Sc2Zn3CrNi6 (Cmmm) by ML-r²SCAN -> unscreened plasma frequency 2.59 eV
rhombohedral Tl2Bi2Te (R-3m, rhombohedral) by ML-r²SCAN -> unscreened plasma frequency 4.23 eV
orthorhombic Ni3Pt (Imm2, orthorhombic) by ML-r²SCAN -> unscreened plasma frequency 5.85 eV
monoclinic Ca2LuScInSn4 (Cm, monoclinic) by ML-r2SCAN+rVV10, from the Fermi surface -> average plasma frequency ω_p 2.94 eV
hexagonal BaPt3AuIn (P-6m2, hexagonal) by ML-r²SCAN -> unscreened plasma frequency 4.36 eV
Tb15Mg3Cd6Ga2Sn4 (P1) by ML-r²SCAN -> unscreened plasma frequency 1.63 eV
orthorhombic WRe2Co (Cmcm, orthorhombic) by ML-r²SCAN -> unscreened plasma frequency 3.79 eV
Ce3SmSi6Sn2Rh8 (I4/mmm) by ML-r²SCAN -> unscreened plasma frequency 2.68 eV
tetragonal NaMg2Pt4O (P-4m2, tetragonal) by ML-r²SCAN -> unscreened plasma frequency 4.76 eV
hexagonal Mg14CuFe (P-6m2, hexagonal) by ML-r²SCAN -> unscreened plasma frequency 4.50 eV
Mn3TcRu4W16 (Cmmm) by ML-r2SCAN, from the Fermi surface -> average plasma frequency ω_p 3.85 eV
ScZr4 (I4/m) by ML-r²SCAN -> unscreened plasma frequency 3.83 eV
triclinic Ba3Sr4Ca5 (P-1, triclinic) by ML-r²SCAN -> unscreened plasma frequency 1.52 eV
orthorhombic HfPtSi2 (Cmcm, orthorhombic) by ML-r²SCAN -> unscreened plasma frequency 3.51 eV
Mn4Cr3Fe7Co4 (I4/mmm) by ML-r²SCAN -> unscreened plasma frequency 2.84 eV
Fe12GaSi3 (R-3m) by ML-r²SCAN -> unscreened plasma frequency 5.03 eV
monoclinic BaSrAs4 (Pm, monoclinic) by ML-r2SCAN+rVV10 -> unscreened plasma frequency 0.56 eV
orthorhombic La2HgScS5 (Cmc21, orthorhombic) by ML-r²SCAN -> unscreened plasma frequency 1.85 eV
tetragonal Ca3Mg2Ga (P4/mmm, tetragonal) by ML-r²SCAN -> unscreened plasma frequency 4.99 eV
tetragonal Sr4ZnMn3 (P4/mmm, tetragonal) by ML-r²SCAN -> unscreened plasma frequency 2.52 eV
monoclinic In3Ag4Ga4 (P21/m, monoclinic) by ML-r²SCAN -> unscreened plasma frequency 5.87 eV
cubic La3Rh3Ga4 (I-43d, cubic) by ML-r2SCAN+rVV10 -> unscreened plasma frequency 2.40 eV
monoclinic Hf4Ti2Tl3N3 (P2, monoclinic) by ML-r²SCAN -> ħω_p (r²SCAN) 3.06 eV
orthorhombic PaCoSn (Pnma, orthorhombic) by ML-r²SCAN -> ħω_p (r²SCAN) 1.26 eV